Learned estimates of DFT results for materials that may not exist (not calculations).

[ML-r2SCAN] Sm2LuAu3Sb4 [I-42d], temperature: 300: average LTC at 300 K excluding isotope scattering, from r2SCAN Boltzmann transport calculations = 1.23 W/mK
[ML-r²SCAN+U] CaFeScO4 [No. 11], at 300 K: k_L (no isotope scattering) = 6.9 W/mK
[ML-r2SCAN] YV3N6 [No. 11]: average LTC at 300 K excluding isotope scattering, from r2SCAN Boltzmann transport calculations = 3.5 W/mK
[ML-r²SCAN+U] 1:2 ordered perovskite barium nickel niobate, at 300 K: k_L (no isotope scattering) = 5.4 W/mK
[ML-r2SCAN] SrZn3Ga2Bi2O10 [No. 5], at 300 K: k_L (no isotope scattering) = 1.93 W/mK
[ML-r²SCAN+rVV10] ZnGaAlS4 [No. 82], at 300 K: k_L (no isotope scattering) = 14.2 W/mK
[ML-r²SCAN+D4] TiMo3Se4S4 [No. 164], temperature: 300: average LTC at 300 K excluding isotope scattering, from r2SCAN Boltzmann transport calculations = 41 W/mK
[ML-r2SCAN] Sm4In2O9 [No. 14]: average LTC at 300 K excluding isotope scattering, from r2SCAN Boltzmann transport calculations = 1.66 W/mK